Estimated by a model fitted to DFT

| Formula | Method | Work of separation [J/m²] |
|---|---|---|
| tetragonal NbAs(001)/monoclinic Pd7Se2(001) stack | ML-estimated r²SCAN+rVV10 | 3.85 |